Approximate values: calculated results with some random noise added.

The energy of segregation to the interface from within InP for N in place of As or P at the interface of In0.5Al0.5As on InP(001) (1.43×10¹⁴ per cm²), according to approximate HSE06, is about -0.3 eV.
Note that the approximate r²SCAN (VASP, relaxed, spin orbit: False) impurity segregation energy from the bulk for Sb for Ge in plane 4 (site 3, with 3 Ge and 1 Si as neighbours) at a contact of amorphous Ti0.50(Si,Ge)0.50 on Si0.5Ge0.5, sample 9 is about -0.24 eV.
Note that the approximate HSE06 (-/0) level's depth below the conduction band minimum for H at an interstitial site paired with a vacancy on the Si sublattice in 4H-silicon carbide (remark: v_Si–H_i can rearrange into a lower defect) is about 2.02 eV.
With exchange and correlation described by approximate r2SCAN, the energy of segregation to the interface from within In0.5Al0.5As for Se substituting for As or P at the In0.5Al0.5As/InP(001) interface (1.43×10¹⁴ per cm²) is about -0.09 eV.
The approximate r2SCAN result for the unrelaxed work of separation of crystalline Cu3Pd/a-Al2O3, interfacial oxygen 7 nm⁻² (remark: a learned potential made the glass) is about 2.21 J/m^2.
[approximate HSE06 + spin-orbit coupling] The conduction band offset (AlSb relative to AlAs0.375Sb0.625) for the junction between AlAs1−xSbx (x = 0.625) and AlSb, strained to GaSb (001) is 0.1 eV.
Result for a vacancy of O next to a vacancy of Sc in cubic Sc2O3 (Ia-3), approximate r2SCAN level, E_b (V_O× + V_Sc′′′ → (V_O–V_Sc)′′′, positive if bound): 0.3 eV.
Approximate HSE06 relative energy when substituting for Ga in the first GaN atomic layer (main interface site = 0) for Sc substituting for Al or Ga at the Al0.25Ga0.75N/GaN(0001) interface (2.85×10¹⁴ per cm²): 0.03 eV.
For the indium dopant replacing germanium at site 3 of atomic plane 1 (coordinated by 4 Ge) at the interface between germanium and amorphous Ti0.50Ge0.50, sample 4, approximate HSE06 + spin-orbit coupling gives the impurity segregation energy from the bulk as about -0.1 eV.
Within approximate HSE06 (VASP, unrelaxed, spin orbit: False), the change in n-type Schottky barrier height for a substitutional In atom on Ge site 4 of atomic plane 1, coordinated by 3 Ti and 3 Si, in wide sample 4 of an amorphous Ti0.50(Si,Ge)0.50 contact to Si0.5Ge0.5 comes to about -0.1 eV.
Estimated E_b (neutral pair from neutral constituents, positive if bound) for substitutional Sb on the Ge site paired with substitutional As on the Ge site in argutite (germanium dioxide) (approximate HSE06): about 0.97 eV.
Note on the Ga–vacancy pair moving on the Al sublattice in wurtzite aluminum nitride (P63mc, hexagonal, 3- charge state): upper bound on the 3D migration barrier with approximate r2SCAN is about 2.9 eV.
Q: What is the approximate r2SCAN migration barrier in all three dimensions for F migration by the vacancy mechanism in SrTiO3 (I4/mcm, tetragonal, on O's site, paired with a vacancy of O, charge +3) (remark: The guest and the vacancy have formal charges of one sign, so they may repel, and be kept together only by the definition)? A: about 0.7 eV.
Using approximate r2SCAN, we find that the energy of segregation to the interface from within InP for Se substituting for As or P at the In0.5Al0.5As/InP(001) interface (1.43×10¹⁴ per cm²) is -0.02 eV.
When a Σ5(210) grain boundary in Cu with its tight atom taken out, in a 2-fold cell is treated with approximate r2SCAN, the segregation energy normalized by the number of defects is -1.18 eV.
For the valence band offset (In0.0625Al0.9375As0.5P0.5 relative to In0.5625Ga0.4375As0.1875P0.8125) of the junction between In0.0625Al0.9375As0.5P0.5 and In0.5625Ga0.4375As0.1875P0.8125, strained to Al0.75Ga0.25As (110), approximate HSE06 + spin-orbit coupling yields about -0.4 eV.
